Estimated by a model fitted to DFT

| compound | method | remark | work of separation [J/m²] |
|---|---|---|---|
| full-Heusler Co2FeAl(100) on a cubic SrPd2(110) substrate | surrogate r2SCAN+rVV10 | - | 2.71 |
| iridium(001) on vanadium nitride (001) | surrogate r2SCAN+rVV10 | this method has passed no lab check, and failed one on pairs that react | 3.21 |
| FeB-type titanium monoboride (101) on a body-centered cubic sodium(110) substrate | surrogate r2SCAN+rVV10 | - | 1.42 |
| P42/mnm TaO2(100) on R-3 SbI3(0001) | surrogate r2SCAN+rVV10 | this method failed a lab check: work of separation | 0.23 |
| P6/mmm ThNi2(0001) on Pm-3m LiTl(100) | surrogate r2SCAN+rVV10 | - | 2.29 |
| AgMg(110) on magnesium diboride (10−11) | surrogate r2SCAN+rVV10 | this method has passed no lab check, and failed one on pairs that react | 1.81 |
| F-43m GaSb(111)B on Fm-3m LiI(111) | surrogate r2SCAN+rVV10 | - | 0.42 |
| B1 lithium fluoride (100) on an orthorhombic PtGeSe(010) substrate | surrogate r2SCAN+rVV10 | - | 0.29 |
| orthorhombic ruthenium diboride (110) on a hexagonal molybdenum monocarbide (11-20) substrate | surrogate r2SCAN+rVV10 | - | 4.33 |
| cubic iridium triphosphide (110) on a MgAgAs-type HoAuSn(110) substrate | surrogate r2SCAN+rVV10 | - | 2.37 |
| tetragonal niobium phosphide (101) on a tetragonal iron platinum (001) substrate | surrogate r2SCAN+rVV10 | - | 4.23 |
| tantalum nitride (10-10) [P-6m2] on a rhombohedral SrSn2As2(0001) substrate | surrogate r2SCAN+rVV10 | - | 0.53 |
| gold(001) on baddeleyite-type zirconia(−111) | surrogate r2SCAN+rVV10 | this method failed a lab check: a work of adhesion's change between two substrates | 0.86 |
| cubic Nb3Pt(110) on a cubic HoTl(110) substrate | surrogate r2SCAN+rVV10 | - | 3.41 |
| CuPd(110) on divanadium carbide (110) | surrogate r2SCAN+rVV10 | this method has passed no lab check, and failed one on pairs that react | 3.93 |
| orthorhombic Ag3Sn(100) on a trigonal Co2AlSi2(0001) substrate | surrogate r2SCAN+rVV10 | - | 1.65 |
| α-Ti3AlC2(0001) on a B2 NdZn(111) substrate | surrogate r2SCAN+rVV10 | - | 3.21 |
| cubic cadmium sulfide (110) on a cubic TiPtGe(100) substrate | surrogate r2SCAN+rVV10 | - | 1.37 |
| tetragonal Nb5Se4(100) on an orthorhombic molybdenum digermanide (001) substrate | surrogate r2SCAN+rVV10 | - | 1.83 |
| tetragonal silver indium sulfide (110) on a tetragonal barium titanate (110) substrate | surrogate r2SCAN+rVV10 | - | 1.16 |
| WC-type zirconium monotelluride (10-10) on an orthorhombic Y3TaO7(010) substrate | surrogate r2SCAN+rVV10 | this method failed a lab check: work of separation | 0.91 |
| Im-3m Na(110) on P42/mnm TiO2(110) | surrogate r2SCAN+rVV10 | this method failed a lab check: work of separation | 1.47 |
| orthorhombic Ta5B6(111) on a hexagonal tantalum diboride (10-11) substrate | surrogate r2SCAN+rVV10 | - | 3.62 |
| CsCl-type TbMg(100) on a hexagonal Hf5Ge3(10-10) substrate | surrogate r2SCAN+rVV10 | - | 2.93 |
| Cmmm BiTi8O7(010) on Fdd2 Sr3As4(010) | surrogate r2SCAN+rVV10 | this method failed a lab check: work of separation | 1.12 |
| hexagonal molybdenum phosphide (10-10) on a hexagonal NdGa2(0001) substrate | surrogate r2SCAN+rVV10 | - | 2.99 |
| Ba(110) on Al-ended Ti2AlN(0001) (211 MAX structure) | surrogate r2SCAN+rVV10 | this method has passed no lab check, and failed one on pairs that react | 1.51 |
| hexagonal yttrium diboride (10-11) on a marcasite-type nickel diantimonide (010) substrate | surrogate r2SCAN+rVV10 | - | 1.7 |
| cubic TmAu(100) on a PbFCl-type NdSF(001) substrate | surrogate r2SCAN+rVV10 | this method failed a lab check: work of separation | 1.97 |
| tetragonal tin dioxide (100) on an α-CaF2(110) substrate | surrogate r2SCAN+rVV10 | - | 0.96 |
| orthorhombic ZrPtGe(001) on an orthorhombic nickel germanide (101) substrate | surrogate r2SCAN+rVV10 | - | 3.01 |
| hexagonal samarium(0001) on a tetragonal magnesium fluoride (100) substrate | surrogate r2SCAN+rVV10 | this method failed a lab check: work of separation | 0.73 |